* Ta4Al5In5Ru4Br2 (I4mm): ML-DFT-r2SCAN elastic modulus c11 192 GPa
* Sr2La9Tl14Pd12Pt6 (C2/m): ML-DFT-r2SCAN elastic modulus c11 107 GPa